Approximate values from a learned model (not calculations)

Q: What does ML-r2SCAN give for AlSn3I5Cl4 (P-3, No. 147) (temperature: 300)?
A: The isotope-pure κ_ph at T = 300 K, averaged over directions (BTE, r2SCAN) is 0.35 W/(m K).

Task: estimate the ML-r2SCAN result for a dilute Sb solute in Re (Im-3m).
Answer: enthalpy of dissolution of the solute from its elemental form 1.38 eV

Task: estimate the ML model of the study of adsorption in HSE06+D4 (starting from r2SCAN+rVV10's structures) result for the (0001) surface of TcPt3 (R-3m, No. 166).
Answer: O* adsorption energy ΔE_ads (hybrid DFT, HSE06+D4) 1.57 eV

Q: What does ML-r2SCAN give for melt-quenched amorphous (P2O5)0.492(HfO2)0.413(Al2O3)0.095 (remark: a learned potential made the glass)?
A: The low-frequency dielectric constant is 6.45.